Machine-learning estimates, not calculations

[surrogate r2SCAN+rVV10] TaIr3(100) [Pm-3m]/LaPb3(100) [Pm-3m]: interfacial work of separation = 3.3 J/m^2
[surrogate r2SCAN+rVV10] diamond-type C(001)/Hf(0001) interface (remark: this method failed its lab check): interfacial work of separation = 4.6 J/m^2
[surrogate r2SCAN+rVV10] SrSn(001) [Cmcm]/HfN(100) [Fm-3m]: interfacial work of separation = 1.1 J/m^2
[surrogate r2SCAN+rVV10] Pd2B(110) [Pnnm]/YB4(100) [P4/mbm]: interfacial work of separation = 3.1 J/m^2